ML-DFT-r2SCAN gives a Vac<sub>O</sub><sup>×</sup> center in Nb<sub>2</sub>Sc<sub>4</sub>C<sub>3</sub>O<sub>3</sub> (No. 164) (under oxygen-rich conditions) a defect formation enthalpy ΔH<sub>f</sub> of 5.83 eV.